Estimated by a model fitted to DFT

With ML-estimated r2SCAN, we obtain for tungsten migration by the interstitial mechanism in TiO2 in P42/mnm (rutile, charge +4) a migration energy of 1.7 eV.

Calculations on interstitial Ta with charge +5 in YF3 in Pnma (orthorhombic) with surrogate r2SCAN yield a migration enthalpy of 2.62 eV.

Calculations on C interstitial, q = +4 in In2O3 (bixbyite) with ML-estimated HSE06 yield a rate-limiting migration barrier of 1.82 eV.

Calculations on the +1 state of interstitial S atoms in Si3N4 in P63/m (β-phase) with estimated HSE06 yield a migration barrier of 0.76 eV.

Calculations on As migration by the interstitial mechanism in CaF2 in Fm-3m (fluorite-type, charge +3) with ML-r2SCAN yield a migration barrier of 2.01 eV.

With surrogate r2SCAN, we obtain for substitutional Na on the N sublattice diffusing with a N vacancy in TaN (WC-type) a migration barrier of 4.38 eV.

With ML-estimated HSE06, we obtain for the +3 state of Fe(i) in 3C-SiC a migration energy of 2.95 eV.

With ML-predicted r2SCAN, we obtain for the -2 state of Si on interstitial sites in monoclinic HfO2 a kinetic barrier to long-range diffusion of 1.98 eV.

Calculations on W interstitial [+4] in Ga2O3 (β-phase) with ML-predicted r2SCAN yield a migration enthalpy of 1.49 eV.

With surrogate HSE06, we obtain for the -1 state of mobile interstitial Cl in MgO (rock-salt) a hopping barrier for long-range diffusion of 1.42 eV.

Calculations on the Ta_Al-V_Al pair carrying total charge -1 in wurtzite AlN with surrogate HSE06 yield a migration barrier of 2.94 eV.

Calculations on mobile interstitial S with charge -2 in GaN in P63mc (wurtzite) with ML-HSE06 yield a diffusion barrier of 1.34 eV.

With estimated r2SCAN, we obtain for the +1 state of mobile interstitial Pt in CdTe in F-43m (zinc-blende) a migration barrier of 0.48 eV.

With estimated r2SCAN, we obtain for interstitially diffusing Sn in charge state 0 in rhombohedral LiTaO3 a diffusion barrier of 0.92 eV.

Calculations on Zn(Ag) diffusing via V(Ag) in Ag (fcc) with estimated r2SCAN yield a hopping barrier for long-range diffusion of 0.59 eV.

With surrogate r2SCAN, we obtain for interstitial Pd diffusion in ZrO2 in P42/nmc (tetragonal, charge +2) a migration barrier of 2.28 eV.